Surrogate-model predictions

Q: What does surrogate r2SCAN+rVV10 give for a film of Nb5B6(010) on monoclinic BiVO4(010) (remark: this method failed a lab check: work of separation)?
A: The work of separation is 2.5 J/m².

Task: estimate the surrogate r2SCAN+rVV10 result for Pnma LaCrO3(100) on Pnma GdScO3(001).
Answer: work of separation 3.1 J/m²

Task: estimate the surrogate r2SCAN+rVV10 result for a film of Pd2Si(0001) on SrF2(111) (remark: this method failed a lab check: work of separation).
Answer: work of separation 0.5 J/m²

Task: estimate the surrogate r2SCAN+rVV10 result for a film of LuS(100) on PbClF(001) (remark: this method failed a lab check: work of separation).
Answer: work of separation 0.6 J/m²

Task: estimate the surrogate r2SCAN+rVV10 result for a film of ThNi2(10-11) on LuRh2(110).
Answer: work of separation 3.6 J/m²

Q: What does surrogate r2SCAN+rVV10 give for a film of NbAu2(10-10) on PrPt2(100)?
A: The work of separation is 4 J/m².

Task: estimate the surrogate r2SCAN+rVV10 result for a film of TaO2(100) on Zr(0001).
Answer: work of separation 2.8 J/m²

Task: estimate the surrogate r2SCAN+rVV10 result for a film of tetragonal YSi2(103) on MnPd(110).
Answer: work of separation 2.9 J/m²

Task: estimate the surrogate r2SCAN+rVV10 result for Pnma YF3(101) on R-3m RbErO2(10-14).
Answer: work of separation 0.9 J/m²

Q: What does surrogate r2SCAN+rVV10 give for a film of LiBr(100) on YCuS2(100)?
A: The work of separation is 0.5 J/m².

Q: What does surrogate r2SCAN+rVV10 give for a film of MnAs(10-10) on MoSi2(110)?
A: The work of separation is 2 J/m².

Q: What does surrogate r2SCAN+rVV10 give for R-3m RbTbS2(10-14) on Pm-3m Sr3BiN(110)?
A: The work of separation is 0.7 J/m².